Crystal	Symmetry	Case	Functional	Remark	Result
monoclinic Ta₂₅Ca₄O₄₀	P2/m	-	ML-DFT-r2SCAN	-	formation energy per atom -2.70 eV per atom
In₀.₃₁₂₅Al₀.₆₈₇₅As₀.₃₁₂₅P₀.₃₇₅Sb₀.₃₁₂₅–Al₀.₂₅In₀.₇₅As heterointerface, coherently strained to (001)-oriented GaAs	-	-	ML-HSE06 with spin–orbit coupling	this method failed a lab check	conduction band offset (second layer relative to the first layer) -0.38 eV
PmHO	R-3m	-	ML-GW (G₀W₀@r2SCAN)	4f levels left out	predicted bandgap 4.76 eV
(201) cubic V₆GeSi surface	Pm3̄	-	ML-DFT-r2SCAN	-	surface energy γ 2.53 J/m^2
Al3CuAgTeSe4	P21/c	neutral Se vacancy, Se-rich	ML-DFT-r2SCAN	-	E_f 2.75 eV
BiPS4	Ibca	Zr on Bi's site, in the growth that favours it most	ML-r2SCAN+rVV10 with HSE06 band edges	further charges may be stable	formation energy with the Fermi level at midgap 0.22 eV
Ba3MoN4	Pbca	(111) surface	ML-DFT-r2SCAN	-	surface energy γ 0.61 J/m^2
Cs2HfSe3	C2/m	-	ML-r2SCAN+rVV10	-	me* 1.05 mₑ
Sn2TeI2	R-3m	-	ML-r2SCAN+rVV10	-	bulk modulus K 20.4 GPa
hexagonal Mo₂GaC(0001) contact to orthorhombic AlInN₂(100) [wurtzite (11-20)]	-	-	ML-r2SCAN+rVV10 with HSE06 band edges	this method failed a lab check	n-type barrier height 0.38 eV
ML PtS₂ in contact with Cd(101̄0)	-	-	ML-r2SCAN+rVV10	-	work per unit area to rigidly separate the interface 0.51 J/m^2
orthorhombic ZnMg₂Se₂S	Cmc2₁	Li substitutional on Zn (Li_Zn)	ML-DD-RSH-CAM	further charges may be stable	(+/0) defect level above the top of the valence band 0.46 eV
Pr3DyO6	R-3	-	ML-G0W0 with spin-orbit coupling	4f levels left out	predicted bandgap 5.93 eV
monoclinic Al₂BiYO₆	P2₁/m	Cu interstitial (Cuᵢ)	an ML model of the study of a defect (r2SCAN, against HSE06's band edges)	further charges may be stable	ΔHf of the defect at EF = E_VBM + Eg/2 in its most favorable growth limit 4.80 eV
Nd3MoO6	R-3	neutral Mo vacancy, Mo-rich	ML-r2SCAN+U	-	E_f 3.25 eV
(001) orthorhombic CoLiB₄ surface	Pbam	-	ML-DFT-r2SCAN	-	work function 4.31 eV
monoclinic In₂CuCa₈	C2/m	-	ML-DFT-r2SCAN	-	elastic shear modulus 15.2 GPa
ScPd on AlP(001)	-	-	ML-DFT-r2SCAN	-	γ_int 0.23 J/m^2
(107) tetragonal AlGaZn₂Ca surface	I4̄m2	-	ML-DFT-r2SCAN	-	surface energy γ 1.04 J/m^2
(131) orthorhombic Ga₉Rh₃Sc₂ surface	Cmcm	-	ML-DFT-r2SCAN	-	work function 4.16 eV
ML HfSe₂ in contact with Co(101̄0)	-	-	ML-r2SCAN+rVV10 with HSE06 band edges	this method failed a lab check	n-type barrier height 0.21 eV
Ca3AlN3	Cmcm	at 300 K	ML-DFT-r2SCAN	-	κL (isotopically pure) 6.5 W/(m·K)
N-terminated diamond(001) contacted by Zn	-	-	ML-DFT-r2SCAN	-	γ_int 3.21 J/m^2
orthorhombic Ni₄Nb₄Ge₇	Cmcm	-	ML-r2SCAN, quasi-harmonic to first order	-	direction-averaged linear expansion coefficient αL(300 K) computed with the r2SCAN functional 10.5 10⁻⁶/K